Surrogate-model predictions

At the surrogate r2SCAN+rVV10 level, Fm-3m Th(100) on Imm2 SrSi6N8(010) (remark: this method failed a lab check: work of separation) shows a work of separation of 2.45 J/m².

At the surrogate r2SCAN+rVV10 level, tetragonal MoO2 (101) on Mo2B (211) shows a work of separation of 3.45 J/m².

At the surrogate r2SCAN+rVV10 level, Hf2Si (211) on Li (110) shows a work of separation of 1.88 J/m².

According to surrogate r2SCAN+rVV10, the polar orthorhombic hafnia-type HfO2 (100)/Be (0001) interface (remark: this method failed a lab check: a work of adhesion's change between two substrates) has a work of separation of 1.17 J/m².

According to surrogate r2SCAN+rVV10, Sn (101) on GaAs (110) (remark: this method failed a lab check: work of separation) has a work of separation of 0.83 J/m².

At the surrogate r2SCAN+rVV10 level, the RuSi (110)/Cr (110) interface (remark: this method has passed no lab check, and failed one on pairs that react) shows a work of separation of 4.48 J/m².

At the surrogate r2SCAN+rVV10 level, AlAs (111)A on CuBr (111)A shows a work of separation of 1.21 J/m².

According to surrogate r2SCAN+rVV10, Li3As (0001) on Li2O (111) has a work of separation of 0.6 J/m².

According to surrogate r2SCAN+rVV10, MnAl (001) on Cr2AlC (0001) has a work of separation of 5.18 J/m².

According to surrogate r2SCAN+rVV10, R3m MoS2(0001) on P42/mnm SnO2(110) has a work of separation of 0.38 J/m².

According to surrogate r2SCAN+rVV10, hexagonal Co (0001) on Cu3Al (100) has a work of separation of 3.58 J/m².

At the surrogate r2SCAN+rVV10 level, BeO (11-20) on TeO3 (10-11) shows a work of separation of 1.14 J/m².

At the surrogate r2SCAN+rVV10 level, Ni2Ge (001) on TlAgTe (101) (remark: this method failed a lab check: work of separation) shows a work of separation of 1.84 J/m².

According to surrogate r2SCAN+rVV10, Pd (110) on AuZn (111) has a work of separation of 3.94 J/m².

According to surrogate r2SCAN+rVV10, the SrF2 (110)/Re (0001) interface (remark: this method failed a lab check: a work of adhesion's change between two substrates) has a work of separation of 0.43 J/m².

According to surrogate r2SCAN+rVV10, Cmcm ScGe(010) on F-43m InP(111)B (remark: this method failed a lab check: work of separation) has a work of separation of 1.73 J/m².

According to surrogate r2SCAN+rVV10, the BaO (001)/Mg (0001) interface (remark: this method failed a lab check: a work of adhesion's change between two substrates) has a work of separation of 0.63 J/m².

At the surrogate r2SCAN+rVV10 level, Ir3Si4 (100) on Bi2Al4O9 (010) (remark: this method failed a lab check: work of separation) shows a work of separation of 1.08 J/m².

At the surrogate r2SCAN+rVV10 level, Y(0001) on Ti2N(101) (anti-rutile structure) (remark: this method has passed no lab check, and failed one on pairs that react) shows a work of separation of 2.63 J/m².

At the surrogate r2SCAN+rVV10 level, Pmmn Ag3Sn(100) on C2/m Ni3Sn4(001) shows a work of separation of 1.63 J/m².

At the surrogate r2SCAN+rVV10 level, ScAl3 (111) on HfS2 (0001) (remark: this method failed a lab check: work of separation) shows a work of separation of 0.73 J/m².

At the surrogate r2SCAN+rVV10 level, I4/mmm In(101) on I4/mcm Ta2B(001) shows a work of separation of 2.68 J/m².

According to surrogate r2SCAN+rVV10, the HfSi2 (111)/Rh (111) interface (remark: this method has passed no lab check, and failed one on pairs that react) has a work of separation of 4.93 J/m².

At the surrogate r2SCAN+rVV10 level, NdCd (100) on ThO2 (110) (remark: this method failed a lab check: work of separation) shows a work of separation of 1.75 J/m².